Neural-network predictions for real and hypothetical materials (not simulated directly):

[ML-r²SCAN+rVV10 shifted to the HSE06 gap] Rb2Hg3I8 (#8): refractive index at long wavelengths = 2.10
[ML-r²SCAN+rVV10 shifted to the HSE06 gap] Al4In3Ag3Se10S2 (#1): refractive index at long wavelengths = 2.46
[ML-r²SCAN shifted to the HSE06 gap] cubic sodium antimonate (#227): refractive index at long wavelengths = 1.76
[ML-r²SCAN shifted to the HSE06 gap] V3Na(O2)4 (#121): refractive index at long wavelengths = 2.17